Estimated by a model fitted to DFT

- monoclinic ZrO2 [P21/c, monoclinic], Ni in an interstitial position adjacent to N on the O site (Ni_{i}–N_{O}): ML-HSE06 pair binding energy (positive if bound) for (N_{O}–Ni_{i})^+ formed from N_{O}^- + Ni_{i}^2+ 1.16 eV
- m-HfO2, Cu in an interstitial position adjacent to C in an interstitial position (Cu_{i}–C_{i}): surrogate HSE06 (remark: shallow levels aren't counted) (3+/5+) transition level above the valence band 2.6 eV
- 4H-SiC, Mg on the Si site adjacent to B on the C site (MgSi–BC): surrogate HSE06 (remark: shallow levels aren't counted) acceptor ionization energy (−/0) 0.86 eV
- θ-Al2O3, Ti on the Al site adjacent to C on the Al site (TiAl–CAl): estimated HSE06 pair binding energy (positive if bound) for (C_{Al}–Ti_{Al})^2+ formed from C_{Al}^+ + Ti_{Al}^+ 0.06 eV